Surrogate-model predictions

| crystal | symmetry | case | method | result |
|---|---|---|---|---|
| HfO4Zr | Pc | sodium–iron defect pair (Na_Hf–Fe_Zr), chemically ordered alloy | surrogate DFT-HSE06 | E_bind (positive if bound) for neutral defects 0.75 eV |
| low quartz (O2Si) | - | nitrogen–vacancy defect pair (N_i–V_Si) | ML-predicted DFT-HSE06 | E_bind (positive if bound) for V_Si^0 + N_i^0 -> (V_Si-N_i)^0 4.11 eV |
| m-HfO2 | - | nitrogen–lithium defect pair (N_O–Li_Hf) | estimated DFT-HSE06 | E_bind (positive if bound) for Li_Hf^-1 + N_O^-1 -> (Li_Hf-N_O)^-2 1.42 eV |
| 4H-SiC | P63mc | Sb on Si's site next to interstitial F | ML-predicted DFT-HSE06 | E_bind (positive if bound) for Fermi energy at the valence band edge -0.45 eV |
| α-SnO | P4/nmm | Hf on Sn's site next to Mg on Sn's site | estimated DFT-HSE06 | E_bind (positive if bound) for Fermi energy at the valence band edge 0.08 eV |
| 2H-MoS2 | - | potassium–phosphorus defect pair (K_i–P_S) | ML-DFT-HSE06 | E_bind (positive if bound) for P_S^-1 + K_i^+1 -> (P_S-K_i)^0 0.54 eV |
| wurtzite GaN | - | vacancy–fluorine defect pair (V_N–F_N) | ML-DFT-HSE06 | E_bind (positive if bound) for neutral defects 0.84 eV |
| zincblende AsGa | - | iron–copper defect pair (Fe_i–Cu_i) | ML-DFT-HSE06 | E_bind (positive if bound) for Cu_i^+1 + Fe_i^0 -> (Cu_i-Fe_i)^+1 0.29 eV |
| diamond cubic Si | Fd-3m | sodium–fluorine defect pair (Na_i–F_i) | ML-DFT-HSE06 | E_bind (positive if bound) for Fermi energy at the conduction band edge 0.82 eV |
| beta-Ga2O3 | C2/m | gallium divacancy (V_Ga–V_Ga) | ML-DFT-HSE06 | E_bind (positive if bound) for V_Ga^-3 + V_Ga^-3 -> (V_Ga-V_Ga)^-6 -1.83 eV |
| wurtzite AlN | P63mc | Ge on Al's site next to Se on N's site | estimated DFT-HSE06 | E_bind (positive if bound) for Fermi energy at mid-gap -0.58 eV |
| cubic AsB | - | lithium–iron defect pair (Li_B–Fe_B) | estimated DFT-HSE06 | E_bind (positive if bound) for Fe_B^+1 + Li_B^-1 -> (Fe_B-Li_B)^0 0.82 eV |